Predictions of a model fitted to DFT:

ML-r²SCAN+rVV10 gives cubic Pt (110) on top of cubic C (111), coincidence cell 2 (remark: this method failed a lab check) a work of separation of 5.00 J/m².

ML-r²SCAN+rVV10 gives Pnma Sr2Sn(100) on F-43m ZnS(110) (remark: this method failed a lab check) a work of separation of 0.96 J/m².

ML-r²SCAN+rVV10 with HSE06 band edges predicts that orthorhombic Sr3GeO (100) contacted by orthorhombic ScGe2 (021) (remark: this method failed a lab check) has an electron barrier of 0.81 eV.

ML-r2SCAN gives MoCuZn2 in P4/mmm a plasma frequency of 5.09 eV.

ML-r2SCAN gives rhombohedral Gd4Hf3Mg2O14 in R3 a static dielectric constant of 23.7.

ML-r2SCAN gives amorphous ZrO2 covered by CaRu (remark: a learned potential made the glass) a unrelaxed work of separation of 2.83 J/m².

ML-r²SCAN, quasi-harmonic to first order gives Mg3GeO5 in P63mc a mean linear thermal expansion at 300 K by r2SCAN of 8.8 10⁻⁶/K.

ML-r²SCAN+D4 gives monoclinic VTe2Br2 in C2/m a predicted band gap of 0.57 eV.

ML-HSE06 + SOC gives In0.6875Ga0.3125As/InAs0.6875P0.3125 on In0.75Al0.25As(001) (remark: this method failed a lab check) an electron barrier from the first layer into the second of 0.11 eV.

ML-r²SCAN with HSE06 band edges predicts that a N_O center in tetragonal K2SrO2 in I4/mmm (in the growth environment that most promotes this defect) (remark: further charges may be stable) has a formation energy with Fermi level in mid gap of 2.22 eV.

ML-HSE06 predicts that triclinic KSn2(PO4)3 in P-1 has a predicted band gap of 5.63 eV.

ML-r²SCAN with HSE06's shift predicts that amorphous 87SiO2·8.7Ta2O5·4.3ZrO2 (remark: a learned potential made the glass; this method failed a lab check) has a predicted Tauc gap of 5.60 eV.

ML-r²SCAN with HSE06 band edges predicts that GaAs (100) contacted by ScGa2 (remark: this method failed a lab check) has an electron barrier of 0.40 eV.

ML-r2SCAN gives the hexagonal MnFe4Ga (10-10) surface in P-6 a surface energy of 1.90 J/m².

ML-r2SCAN predicts that hexagonal Mn3SiC2 in P6_3/mmc has a phonon-limited resistivity at 300 K of 50 μΩ cm.

ML-r2SCAN predicts that Ga2AsSb (110) contacted by Re has an interface energy of 1.36 J/m².

ML-r²SCAN+rVV10 predicts that the orthorhombic BaSeS3 (100) surface in Pnma (from the bulk band edges) has an ionization energy of 5.20 eV.

ML-r²SCAN+rVV10 predicts that Na6AgBr8 in Fm-3m has a formation energy of -1.48 eV per atom.

ML-r²SCAN+rVV10 gives monoclinic Ba2Bi2O5 (100) on top of trigonal SrZn2As2 (0001) (remark: this method failed a lab check) a work of separation of 0.71 J/m².

ML-r2SCAN gives the orthorhombic CeGaTe2 (110) surface in Pmc2_1 a work function of 3.95 eV.

ML-r²SCAN+U predicts that hexagonal Zr2Ta6O19 in P6_3/mcm has a bulk modulus of 183 GPa.

ML-DD-RSH-CAM gives a V_Te center in trigonal ScAlTeO6 in P-31c (remark: further charges may be stable) a transition level above valence band (+1/0) of 2.96 eV.

ML-r²SCAN+U predicts that orthorhombic Mg2VO2(LaO3) in Pbam (remark: without LO-TO splitting) has a highest zone-center phonon of 721 cm⁻¹.

ML-r2SCAN predicts that monoclinic Sr2Zn3Ge4O12 in Cm has a shear modulus of 34.5 GPa.

ML-r2SCAN gives Sr3Al4Ge2Bi6O28 in Pbcn a bulk modulus of 131 GPa.

ML-r²SCAN with HSE06 band edges gives a N_O center in δ-Gd6UO12 (remark: further charges may be stable) a transition level above valence band (+1/0) of 1.28 eV.

ML-r2SCAN predicts that the monoclinic Mg16Ti7SnO32 (22-1) surface in C2 has a surface energy of 1.33 J/m².

an ML model of a dielectric-dependent hybrid + SOC predicts that the interface of β-Ga2O3 with β-AlGaO3, coherently strained to (010)-oriented β-Al0.5In0.5GaO3 (remark: this method failed a lab check) has a hole barrier from the first layer into the second of 0.02 eV.

an ML model of a dielectric-dependent hybrid + SOC predicts that the interface of β-Al0.75In0.25GaO3 with β-Al0.5Ga1.5O3, coherently strained to (010)-oriented β-Al1.5Ga0.5O3 (remark: this method failed a lab check) has an electron barrier from the first layer into the second of 0.04 eV.

ML-r2SCAN predicts that the orthorhombic Mg3Pd3Au2 (101) surface in Pmmm has a work function of 4.16 eV.

ML-RPBE gives the tetragonal La7Hf8Zr16C14 (110) surface in I4_1/amd an adsorption energy of H by RPBE of -1.04 eV.

an ML model of a dielectric-dependent hybrid + SOC predicts that the interface of β-Al0.25In0.25Ga1.5O3 with β-Al1.25Ga0.75O3, coherently strained to (001)-oriented β-Ga2O3 (remark: this method failed a lab check) has an electron barrier from the first layer into the second of 1.08 eV.